1. a-Ba2Nb2O7/monolayer WS2: ML-r²SCAN with hybrid band edges (remark: a learned potential made the glass; this method failed a lab check) electron barrier 2.53 eV
2. amorphous SmAlO3 on InGaAs2: ML-r²SCAN with hybrid band edges (remark: a learned potential made the glass; this method failed a lab check; 4f levels left out) electron barrier 2.87 eV
3. a-Hf0.5Nb0.5O1.93N0.21/GaN: ML-r²SCAN with hybrid band edges (remark: a learned potential made the glass; this method failed a lab check) electron barrier 0.78 eV
4. amorphous Ta0.9Nb0.1O2.5 on GaN: ML-r²SCAN with hybrid band edges (remark: a learned potential made the glass; this method failed a lab check) electron barrier 1.15 eV
5. a-Sc0.9Dy0.1O1.29N0.14/monolayer WSe2: ML-r²SCAN with hybrid band edges (remark: a learned potential made the glass; this method failed a lab check; 4f levels left out) electron barrier 2.18 eV
6. a-Sm0.7B0.3O1.5/Ge: ML-r²SCAN with hybrid band edges (remark: a learned potential made the glass; this method failed a lab check; 4f levels left out) electron barrier 2.95 eV
7. a-Ta0.8Mg0.2O2.2/InSb: ML-r²SCAN with hybrid band edges (remark: a learned potential made the glass; this method failed a lab check) electron barrier 2.58 eV
8. a-AlO0.91N0.39/GaN: ML-r²SCAN with hybrid band edges (remark: a learned potential made the glass; this method failed a lab check) electron barrier 1.99 eV
9. amorphous Si0.7Tb0.3O1.85 on 4H-SiC: ML-r²SCAN with hybrid band edges (remark: a learned potential made the glass; this method failed a lab check; 4f levels left out) electron barrier 2.11 eV
10. a-Hf0.9Sc0.1O1.95/4H-SiC: ML-r²SCAN with hybrid band edges, after melting in r²SCAN (remark: this method failed a lab check) electron barrier 0.86 eV
11. a-HfSnO3/monolayer WSe2: ML-r²SCAN with hybrid band edges (remark: a learned potential made the glass; this method failed a lab check) electron barrier 0.09 eV
12. amorphous Ho2O3 on InGaAs2: ML-r²SCAN with hybrid band edges (remark: a learned potential made the glass; this method failed a lab check; 4f levels left out) electron barrier 2.44 eV
13. a-Al0.6Ga0.4O1.5/3C-SiC: ML-r²SCAN with hybrid band edges (remark: a learned potential made the glass; this method failed a lab check) electron barrier 1.15 eV
14. a-Sc0.8Y0.2O1.5/Ge7Sn: ML-r²SCAN with hybrid band edges (remark: a learned potential made the glass; this method failed a lab check) electron barrier 3.10 eV
15. a-Dy0.9Sr0.1O1.45/GaSb: ML-r²SCAN with hybrid band edges (remark: a learned potential made the glass; this method failed a lab check; 4f levels left out) electron barrier 1.92 eV
16. amorphous Ti0.9Tm0.1Te1.95 on 4H-SiC: ML-r²SCAN with hybrid band edges (remark: a learned potential made the glass; this method failed a lab check; 4f levels left out) electron barrier 0.32 eV
17. a-Ga2Mg2O5/monolayer MoS2: ML-r²SCAN with hybrid band edges (remark: a learned potential made the glass; this method failed a lab check) electron barrier 1.66 eV
18. a-B0.6Ta0.4O1.9/InAlAs2: ML-r²SCAN with hybrid band edges (remark: a learned potential made the glass; this method failed a lab check) electron barrier 1.31 eV
19. a-AlScO3/Si3Ge: ML-r²SCAN with hybrid band edges (remark: a learned potential made the glass; this method failed a lab check) electron barrier 2.01 eV
20. a-Al2Si2O7/Si3Ge: ML-r²SCAN with hybrid band edges, after melting in r²SCAN (remark: this method failed a lab check) electron barrier 2.66 eV
21. amorphous Si0.9Ca0.1O1.9 on Si: ML-r²SCAN with hybrid band edges (remark: a learned potential made the glass; this method failed a lab check) electron barrier 2.79 eV
22. amorphous Hf0.9Pr0.1O1.95 on GaN: ML-r²SCAN with hybrid band edges (remark: a learned potential made the glass; this method failed a lab check; 4f levels left out) electron barrier 1.86 eV
23. a-Si0.8Dy0.2O0.76N0.76/4H-SiC: ML-r²SCAN with hybrid band edges (remark: a learned potential made the glass; this method failed a lab check; 4f levels left out) electron barrier 1.73 eV
24. amorphous Ga0.9Y0.1O0.91N0.39 on monolayer MoSe2: ML-r²SCAN with hybrid band edges (remark: a learned potential made the glass; this method failed a lab check) electron barrier 0.17 eV